According to ML-r²SCAN+U shifted to the HSE06 gap, CoGeF6 (space group #148) has a n(0) of 1.479.

According to ML-HSE, Co on Sr's site in SrCu2Se2 (space group C2/c) (remark: further charges may be stable) has a (0/-1) charge transition level below the CBM of 0.67 eV.

According to ML-r²SCAN, CaCu4Au8 (space group #139) has a formation energy E_f calculated with spin–orbit coupling (SOC) of -0.23 eV/atom.

At the ML-r²SCAN level, ZrNbWIr (space group #216) shows a C11 of 414 GPa.

At the ML-r²SCAN level, WNi3 (space group #59) shows a crystal binding energy relative to isolated atoms of 5.54 eV/atom.

According to ML-r²SCAN, K8FI4Cl3 (space group #166) has a r²SCAN bandgap excluding SOC of 4.43 eV.

At the ML-r²SCAN level, Sc4BiC2As (space group #187) shows a Fermi velocity vF (rms) of 7.59 ×10⁵ m/s.

At the ML-r²SCAN level, AcSc(PO4)2 (space group #164) shows a crystal binding energy relative to isolated atoms of 6.28 eV/atom.

At the ML-r²SCAN level, LaBi2 (space group #191) shows a CIELAB lightness L* of 77.8.

According to ML-r²SCAN, PdAl7 (space group #63) has an Im ε_inter at ħω = 0.5 eV of 221.

According to ML-r²SCAN+rVV10, C12H14N4O8P2 (space group #2) has a speed of longitudinal sound waves of 4.21 km s⁻¹.

At the ML-r²SCAN+rVV10 level, Cd4SI4 (space group #12) shows a formation energy E_f calculated with spin–orbit coupling (SOC) of -0.59 eV/atom.

At the ML-r²SCAN level, LaAlH6 (space group #166) shows an estimated direct gap Eg,dir with spin-orbit coupling included of 3.24 eV.

According to ML-r²SCAN+rVV10 and r²SCAN, CdGa4Sb4Se (space group R3m) has a Fröhlich coupling constant α for holes of 0.125.

According to ML-r²SCAN, MgGa3 (space group #221) has an Im ε_inter at ħω = 3 eV of 6.24.

At the ML-r²SCAN level, ZrSiSnIr (space group #62) shows an Im ε_inter at ħω = 1.25 eV of 21.5.

At the ML-r²SCAN level, a-Fe58B13W29 (remark: a learned potential made the glass) shows a mean coordination number ⟨r⟩ of 12.3.

According to ML-r²SCAN shifted to the HSE06 gap+SOC, CsK2Au3 (space group #123) has a refractive index at 589 nm (E ⊥ c) of 3.31.

At the ML-r²SCAN level, TiMnSi (space group #189) shows an Im ε_inter at ħω = 5 eV of 8.26.

At the ML-r²SCAN level, Ag5(AsO4)Te (space group #129) shows an electron-polaron mass m_pol of 0.273 mₑ.

At the ML-r²SCAN level, La9Fe2Ge4Rh12 (space group #71) shows an absolute DOS spin polarization at EF of 1.5 %.

According to ML-r²SCAN, La3Ga5Co2H3F2 (space group #14) has a fraction of daylight transmitted by a 10-nm-thick film of 25.9 %.

According to ML-r²SCAN+U, CuZnGaF6 (space group P-31c) has a basal-plane hole effective mass of 20.4 mₑ.

According to ML-r²SCAN+rVV10, P63/mmc RhTe(10-11) on R-3m NaYS2(0001), fit 2 has a potential step due to the interface dipole of 2.09 eV.